Estimated by a model fitted to DFT

α-Al2O3 (R-3c), first-neighbour pair formed by a single Zr atom replacing Al and an interstitial Li atom
functional: ML-estimated HSE06
remark: shallow levels aren't counted
position of the -1/-2 level above the VBM: 7.93 eV